Machine-learning estimates, not calculations

Immm V3B4(110) on P4mm BaTiO3(100) | ML-r²SCAN+rVV10 (remark: this method failed a lab check: work of separation) | work of separation: 2.25 J m⁻²
Fm-3m Pd(100) on Fm-3m Co2FeAl(111) | ML-r²SCAN+rVV10 | work of separation: 3.84 J m⁻²
tetragonal MgF2 (110) on cubic Ge (100) | ML-r²SCAN+rVV10 | work of separation: 0.55 J m⁻²
cubic SrPd2 (111) on trigonal SiO2 (10-10) | ML-r²SCAN+rVV10 (remark: this method failed a lab check: work of separation) | work of separation: 2.61 J m⁻²
cubic LuRh2 (110) on cubic HfW2 (110) | ML-r²SCAN+rVV10 | work of separation: 5.8 J m⁻²
F-43m GaSb(100) on I-4m2 KGa3(112) | ML-r²SCAN+rVV10 | work of separation: 1.17 J m⁻²
R-3m CuAlO2(01-12) on Cmcm BaZnOS(010) | ML-r²SCAN+rVV10 | work of separation: 0.93 J m⁻²
Al (111) on Si-terminated A15-type Mo3Si (110) | ML-r²SCAN+rVV10 (remark: this method has passed no lab check, and failed one on pairs that react) | work of separation: 2.55 J m⁻²
tetragonal TiH2 (101) on hexagonal GaN (0001)A | ML-r²SCAN+rVV10 (remark: this method failed a lab check: work of separation) | work of separation: 3.05 J m⁻²
tetragonal Nb3Si2 (100) on orthorhombic Cu2HgSiSe4 (110) | ML-r²SCAN+rVV10 (remark: this method failed a lab check: work of separation) | work of separation: 2.32 J m⁻²
Fm-3m Pb(100) on P6/mmm ThNi2(10-11) | ML-r²SCAN+rVV10 | work of separation: 1.8 J m⁻²
cubic Fe (110) on orthorhombic Hf3AlN (001) | ML-r²SCAN+rVV10 | work of separation: 3.93 J m⁻²